Estimated by a model fitted to DFT

surrogate r²SCAN+rVV10 run on tetragonal TaAs(001) on a WC-type ZrTe(10-10) substrate finished: W_sep = 2.15 J m-2
surrogate r²SCAN+rVV10 run on hexagonal K3Sb(0001) on a trigonal Pr2O2Se(0001) substrate finished: W_sep = 0.31 J m-2
surrogate r²SCAN+rVV10 run on hexagonal Ti2GaC(0001) on a hexagonal Sc5Ge3(10-10) substrate finished: W_sep = 3.64 J m-2
surrogate r²SCAN+rVV10 run on Pm-3m LaB6(111) on Pm-3m CsCl(110) (remark: this method failed a lab check: work of separation) finished: W_sep = 0.4 J m-2
surrogate r²SCAN+rVV10 run on hexagonal Mo2GaC(0001) on a hexagonal BN(0001) substrate (remark: this method failed a lab check: work of separation) finished: W_sep = 0.9 J m-2
surrogate r²SCAN+rVV10 run on hexagonal AcCl3(10-10) on a rhombohedral RbYS2(11-20) substrate finished: W_sep = 0.49 J m-2
surrogate r²SCAN+rVV10 run on tetragonal MnAl(001) on a cubic TiPtGe(100) substrate (remark: this method failed a lab check: work of separation) finished: W_sep = 3.22 J m-2
surrogate r²SCAN+rVV10 run on orthorhombic WP2(010) on a t-ZrO2(001) substrate (remark: this method failed a lab check: work of separation) finished: W_sep = 0.67 J m-2